Formula & Space group & Method & Result \\
\hline
Sr2Ca3P4 & P21/c & ML-r2SCAN meta-GGA & electronic permittivity 7.9 \\
Fr2MnH5 & I4mm, no. 107 & ML-r2SCAN meta-GGA & electronic permittivity 3.5 \\
GeAuInO3 & R3m & ML-HSEsol & electronic permittivity 4.9 \\
Ac2BP3O12 & Ama2, no. 40 & ML-r2SCAN meta-GGA & electronic permittivity 2.8 \\
Li2FeScO4 & I-4m2 & ML-r2SCAN+U and HSE06 & electronic permittivity 4.4 \\
Ba3Cu10SnIrO12 & Cc, no. 9 & ML-HSE06 hybrid DFT & electronic permittivity 4.9 \\
BaAcScZrO6 & R3, no. 146 & ML-r2SCAN meta-GGA & electronic permittivity 4.5 \\
RaHgF4 & C2/c, no. 15 & ML-r2SCAN meta-GGA & electronic permittivity by r2SCAN 2.7 \\
BaPuBr3Cl & C2/c, no. 15 & ML-HSE06 hybrid DFT & electronic permittivity 4.1 \\
AgCr(SO4)2 & C2/m & ML-r2SCAN+U and HSE06 & electronic permittivity 2.9 \\
Li2BaW2O8 & P-1, no. 2 & ML-r2SCAN+U and HSE06 & electronic permittivity 3.0 \\
GeOs2SiS4 & P1, no. 1 & ML-HSE06 hybrid DFT & electronic permittivity 12 \\